Estimated by a model fitted to DFT

Task: estimate the ML-HSE06 result for boron replacing a silicon atom paired with yttrium at a silicon site in sinoite (Si2N2O).
Answer: energy released by the reaction B_Si(0) + Y_Si(0) → B_Si–Y_Si(0) 1.37 eV

Task: estimate the ML-HSE06 result for an extra, interstitial Fe atom next to an extra, interstitial O atom in InGaZnO4 (space group P2/m) (an ordered alloy) (remark: shallow levels aren't counted).
Answer: transition level for +2/+1 relative to the VBM 1.59 eV

Q: What does estimated HSE06 give for interstitial Au atoms with charge +2 in HfZrO4 (ordered ferroelectric)?
A: The migration enthalpy is 1.67 eV.

Q: What does ML-estimated HSE06 give for an extra Cu atom between lattice sites directly beside a vacancy left by a missing Si atom in α-quartz SiO2 (remark: shallow levels aren't counted)?
A: The (+1/0) level measured from the valence band maximum is 2.57 eV.